Within ML-r²SCAN, CaSnO3 [R-3] is found to have an electron Fröhlich parameter α_e of 1.6. Within ML-r²SCAN, K3NaRe2O9 [P63/mmc] is found to have a F_vib(1000 K) of -281 meV/atom. Within ML-r2SCAN with spin–orbit coupling, K2LaNpO6 [Fm-3m] is found to have a r²SCAN energy gap with spin-orbit interaction of 0.9 eV. Within ML-r2SCAN with spin–orbit coupling, KMg2Cl5 [Cmcm] is found to have a conduction band spin splitting parameter α_c of 0.000 eV Å. Within ML-r2SCAN with HSE06 band edges, Mn replacing Cu in AgCuCdSiS4 [I-4] (defect formation energy minimized over growth conditions) (remark: further charges may be stable) is found to have a formation energy E_f of the defect with charge +1 for a Fermi level at the top of the valence band of -0.7 eV. Cu4Ge [Cmmm] was studied in ML-r²SCAN, where its interband contribution to ε_2 at 3 eV equals 9. Pd3CuAg [P-1] was studied in ML-r²SCAN, where its ρλ equals 13 ×10⁻¹⁶ Ω m². Within ML-r²SCAN, SrLaFeO2(BO3) [P4bm] is found to have a band gap pressure coefficient of -17 meV/GPa. ScZn4Cd4CuO16 [I41/amd] was studied in ML-r2SCAN+U shifted to the HSE06 gap, where its n_∞ equals 2.4. KSr4SbS7 [P4bm] (at 300 K) was studied in ML-r²SCAN, where its ω at 90% κ_ph accumulation equals 126 cm-1. Ag3CuS2 [R-3m] was studied in ML-r²SCAN, where its hole mass parallel to the c-axis equals 0.8 m_0. Within ML-r²SCAN, ThTi2N3 [C2/m] is found to have an E_coh of 6.6 eV atom⁻¹. VZr5N6 [C2/m] was studied in ML-r²SCAN, where its elastic tensor component C66 equals 155 GPa. HfCrBiP [P-3m1] was studied in ML-r²SCAN, where its width of the energy range where the principal components of Re ε differ in sign equals 0.00 eV. Sr2SnS4 [P1] (300 K) was studied in ML-r²SCAN, where its ω at 50% κ_ph accumulation equals 31 cm-1. LaPdSbO6 [P312] (300 K) was studied in ML-r²SCAN, where its κ_ph ∥ c equals 7 W/m-K. BaPdGe [P213] was studied in ML-r²SCAN, where its ρλ equals 52 ×10⁻¹⁶ Ω m². Within ML-r²SCAN, HfCoRuSi2 [I-4m2] is found to have an E_coh of 6.2 eV atom⁻¹. Tb2Mg17 [R-3m] was studied in ML-r²SCAN, where its reflectance trough wavelength equals 592 nm. Rb2Li3GaS4 [Ibam] was studied in ML-r2SCAN shifted to the HSE06 gap, where its α at 589 nm (direct transitions only) equals 0 per μm. Within ML-r²SCAN, Ta3V8Al [R3m] is found to have a 700–1350 nm absorption cross section per volume of a sphere in water in the small-particle limit of 3.7 μm²/μm³. PaGaBr5Cl2 [C2/c] was studied in ML-r2SCAN+rVV10, where its F_vib(600 K) equals -230 meV/atom. CuZn(110) on Sb2O3(100) (valentinite structure) was studied in ML-r2SCAN+rVV10 (remark: this method failed a lab check), where its W_adh (upper limit 2 × metal surface energy) equals 0.44 J/m2. CsLi3Te2O4F4 [P63/m] was studied in ML-r2SCAN shifted to the HSE06 gap, where its birefringence in the long-wavelength limit equals 0.09.